These notes report only estimates from a machine-learned model of what the named methods would give, not calculations or measurements. Some random noise has been added.

For interstitial C next to interstitial H in 4H-SiC (P63mc), the complex binding energy (neutral defects, positive if bound) expected from ML-HSE06 is about 2.7 eV.
At the ML-HSE06 level, the Eb for neutral defects (isolated defects minus complex) for a C_O-Sc_i pair in beta-Ga2O3 is about 2.7 eV.
Question: For Sb on O's site next to Si on Sr's site in tetragonal SrTiO3 (I4/mcm), what is the E_bind (isolated defects minus complex) for neutral pair from neutral constituents in ML-HSE06? Answer: 4.72 eV.
Within the ML-HSE06 approximation, the complex binding energy (neutral defects, positive means attraction) for a Ru–C defect pair (Ru(i)–C(Be)) in bromellite (BeO) takes the value 2.3 eV.
Q: What is the ML-HSE06 binding energy (positive if they attract) (between neutral defects) for a complex of a vanadium interstitial defect and a palladium interstitial defect in ZnO? A: 1.72 eV.
Within ML-HSE06, the binding energy (positive if they attract) (between neutral defects) for the (Sc<sub>In</sub> + Te<sub>P</sub>) complex in zinc-blende indium monophosphide comes to 0.5 eV.
The binding energy of the complex (positive means attraction) for neutral defects for interstitial Au next to interstitial Zn in rutile TiO2 (P42/mnm), according to ML-HSE06, is about 1.9 eV.
With ML-HSE06, the Eb (positive if bound) for neutral defects for a Mo interstitial adjacent to a Pt atom occupying an Al lattice site (Moᵢ–Pt_Al) in AlN is 4.00 eV.
For the carbon-tin pair (CO–SnSi) in hafnium silicate (I4₁/amd), the E_bind (neutral defects, > 0 is attractive) expected from ML-HSE06 is about 0.7 eV.
ML-HSE06 predicts the association energy (neutral defects, energy cost of separating the pair) for the Al_i–Na_i center in cubic indium oxide to be -0.60 eV.
The ML-HSE06 result for the E_bind (neutral defects, positive means attraction) of Nb_Mg–Bi_O in MgO is 5.5 eV.
For a system consisting of a nearest-neighbor Cu_Si–Pd_i pair in 3C-CSi, the ML-HSE06 pair binding energy (positive if bound) for neutral defects is 4.21 eV.
The ML-HSE06 result for the binding energy (positive if they attract) (between neutral defects) of a Mg–Sb defect pair (MgCd–SbTe) in zincblende CdTe is 0.3 eV.
ML-HSE06 puts the binding energy (positive if they attract) (between neutral defects) for Se on C's site next to interstitial Mn in 4H-SiC (P63mc) at 0.4 eV.
Note on H on Te's site next to Hf on Cd's site in zinc-blende CdTe (F-43m): binding energy (neutral pair from neutral constituents, energy released on pairing) with ML-HSE06 is about 0.4 eV.
With exchange and correlation described by ML-HSE06, the binding energy (cost of moving the two defects far apart, all species neutral) for the 1NN complex of antimony occupying one W site with one gallium atom in place of a host W atom in 1L WS2 is 1.3 eV.
